Approximate values from a learned model for real and hypothetical materials (not calculations).

tantalum niobium germanium oxide glass (Nb/(Ta+Nb+Ge) = 0.37, Ge/(Ta+Nb+Ge) = 0.08) was studied in ML-r2SCAN with HSE06's shift (remark: a learned potential made the glass; this method failed a lab check), where its estimated Tauc optical gap equals 4.37 eV.
Within ML-r2SCAN+rVV10, a Rh(111)/Mg-terminated KMgF₃(001) stack (remark: this method failed a lab check) is found to have an interface separation energy of 0.63 J m-2.
Within ML-r2SCAN+rVV10, lanthanum silicon oxide glass (Si/(La+Si) = 0.3) (remark: a learned potential made the glass) is found to have an E-modulus of 78 GPa.
A (100) slab of Sc₄Nb₂Pt₁₀Rh₅Au₃ [Cmmm] was studied in ML-DFT-r2SCAN, where its surface energy per unit area equals 1.54 J m-2.